Formula; Functional; Remark; Effective workfunction Φ_eff [eV]
crystalline Mo3Ag/a-ZrO2; ML-DFT (r2SCAN); "a learned potential made the glass; this method failed a lab check"; 3.93
PtSi on amorphous Al2O3; ML-DFT (r2SCAN); "a learned potential made the glass; this method failed a lab check"; 4.49
crystalline Ti3TaN4/a-Al2O3, interfacial oxygen 7 nm⁻²; ML-DFT (r2SCAN); "a learned potential made the glass; this method failed a lab check"; 5.82
Cd/a-HfO2; ML-DFT (r2SCAN); "a learned potential made the glass; this method failed a lab check"; 3.83
crystalline Pt3MoC4 on amorphous HfSiO4; ML-DFT (r2SCAN); "a learned potential made the glass; this method failed a lab check"; 4.92
Pb3Rh/a-SiO2; ML-DFT (r2SCAN); "a learned potential made the glass; this method failed a lab check"; 3.90
WSc/a-SiO2; ML-DFT (r2SCAN); "a learned potential made the glass; this method failed a lab check"; 3.33
Pb3Nb/a-SiO2; ML-DFT (r2SCAN); "a learned potential made the glass; this method failed a lab check"; 3.99
largely disordered CrZr/a-ZrO2; ML-DFT (r2SCAN); "a learned potential made the glass; this method failed a lab check"; 3.58
Pt3W/a-ZrO2; ML-DFT (r2SCAN); "a learned potential made the glass; this method failed a lab check"; 4.72
crystalline MoOsC2 on amorphous HfO2; ML-DFT (r2SCAN); "a learned potential made the glass; this method failed a lab check"; 4.43
RhW/a-ZrO2, interfacial oxygen 7 nm⁻²; ML-DFT (r2SCAN); "a learned potential made the glass; this method failed a lab check"; 5.05
Pt3Ga on amorphous Al2O3 with 4.5 O/nm² between them; ML-DFT (r2SCAN); "a learned potential made the glass; this method failed a lab check"; 5.97
crystalline NbTa/a-Al2O3, interfacial oxygen 2 nm⁻²; ML-DFT (r2SCAN); "a learned potential made the glass; this method failed a lab check"; 3.97
Sb3Pt on amorphous HfSiO4 with 2 O/nm² between them; ML-DFT (r2SCAN); "a learned potential made the glass; this method failed a lab check"; 5.14
crystalline Ta3ZrC4/a-HfO2, interfacial oxygen 7 nm⁻²; ML-DFT (r2SCAN); "a learned potential made the glass; this method failed a lab check"; 3.83
CaIr/a-ZrO2, interfacial oxygen 4.5 nm⁻²; ML-DFT (r2SCAN); "a learned potential made the glass; this method failed a lab check"; 3.65
Pt3Ru/a-HfO2; ML-DFT (r2SCAN); "a learned potential made the glass; this method failed a lab check"; 4.97
SbTi/a-SiO2; ML-DFT (r2SCAN); "a learned potential made the glass; this method failed a lab check"; 4.35
W3Ag/a-HfSiO4; ML-DFT (r2SCAN); "a learned potential made the glass; this method failed a lab check"; 4.16
largely disordered Al3Lu/a-HfO2, interfacial oxygen 2 nm⁻²; ML-DFT (r2SCAN); "a learned potential made the glass; this method failed a lab check"; 3.53
FePt/a-SiO2; ML-DFT (r2SCAN); "a learned potential made the glass; this method failed a lab check"; 4.73
Cu3Be/a-HfSiO4, interfacial oxygen 4.5 nm⁻²; ML-DFT (r2SCAN); "a learned potential made the glass; this method failed a lab check"; 4.90
crystalline Mo3TcC4/a-Al2O3; ML-DFT (r2SCAN); "a learned potential made the glass; this method failed a lab check"; 4.25
GaRu/a-HfO2; ML-DFT (r2SCAN); "a learned potential made the glass; this method failed a lab check"; 3.96
Y3Hf/a-HfO2; ML-DFT (r2SCAN); "a learned potential made the glass; this method failed a lab check"; 3.31
MnMo/a-Al2O3; ML-DFT (r2SCAN); "a learned potential made the glass; this method failed a lab check"; 4.04
Hf3Zn on amorphous Al2O3; ML-DFT (r2SCAN); "a learned potential made the glass; this method failed a lab check"; 3.70
Pt3Re on amorphous ZrO2 with 2 O/nm² between them; ML-DFT (r2SCAN); "a learned potential made the glass; this method failed a lab check"; 5.02
RuSr/a-ZrO2; ML-DFT (r2SCAN); "a learned potential made the glass; this method failed a lab check"; 3.56
CdSi/a-ZrO2; ML-DFT (r2SCAN); "a learned potential made the glass; this method failed a lab check"; 3.93
Co3Ni/a-HfO2, interfacial oxygen 2 nm⁻²; ML-DFT (r2SCAN); "a learned potential made the glass; this method failed a lab check"; 4.65